Surrogate-model predictions

{"formula": "wurtzite AlN", "sg": "P63mc", "case": "Ti occupying one Al site paired with one Lu atom in place of a host Al atom at nearest-neighbour distance", "xc": "surrogate HSE06", "E_B (neutral) [eV]": 0.15}
{"formula": "alpha-Al2O3", "sg": "R-3c", "case": "C on the Al sublattice adjacent to the Sn_Al substitutional defect", "xc": "ML-predicted HSE06", "remark": "shallow levels aren't counted", "(+1/0) level measured from the valence band maximum [eV]": 4.43}
{"formula": "cubic diamond (C)", "case": "complex of the Sc-on-C substitution and interstitial N at nearest-neighbour separation", "xc": "estimated HSE06", "remark": "shallow levels aren't counted", "+1/0 charge-state transition energy above the VBM [eV]": 1.22}
{"formula": "zircon, ZrSiO4", "case": "Mg on Si's site next to interstitial Ni", "xc": "surrogate HSE06", "binding energy for Mg_Si(-2) + Ni_i(0) → Mg_Si–Ni_i(-2) [eV]": 0.46}
{"formula": "CdTe", "case": "vanadium hopping between interstitial positions, charge state +2", "xc": "estimated r2SCAN", "migration barrier [eV]": 0.98}
{"formula": "diamond cubic Si", "sg": "Fd-3m", "case": "interstitial O atom in the first coordination shell of Lu on the Si sublattice", "xc": "ML-estimated HSE06", "remark": "shallow levels aren't counted", "transition level above valence band (0/-1) [eV]": 0.77}
{"formula": "c-BN", "case": "boron interstitial beside tantalum at a boron site", "xc": "surrogate HSE06", "remark": "shallow levels aren't counted", "+2/+1 thermodynamic level below the CBM [eV]": 3.47}
{"formula": "Sc2O3", "sg": "Ia-3", "case": "vacancy-mediated Mo diffusion, bixbyite, on Sc's site, paired with a vacancy of Sc, charge 0", "xc": "ML-predicted r2SCAN", "migration barrier [eV]": 3}
{"formula": "InGaZnO4", "sg": "P2/m", "case": "substitutional P on the Zn site adjacent to Sn substituting for Ga, an ordered alloy", "xc": "ML-HSE06", "remark": "shallow levels aren't counted", "ε(+4/+2) above the valence band maximum [eV]": 1.92}
{"formula": "beta-Ga2O3", "sg": "C2/m", "case": "As on O's site next to As on O's site", "xc": "ML-predicted HSE06", "remark": "shallow levels aren't counted", "+2/0 level, VBM-referenced [eV]": 2.33}
{"formula": "4H-SiC", "case": "nearest-neighbour pair of the Bi_Si substitutional defect and Mg substituting for Si", "xc": "ML-estimated HSE06", "association energy for Bi_Si(+1) + Mg_Si(0) → Bi_Si–Mg_Si(+1) [eV]": 0.25}
{"formula": "HfZrO4", "sg": "Pc", "case": "In on Hf's site next to W on Hf's site, an ordered alloy", "xc": "ML-HSE06", "remark": "shallow levels aren't counted", "position of the 0/-1 level above the VBM [eV]": 3.66}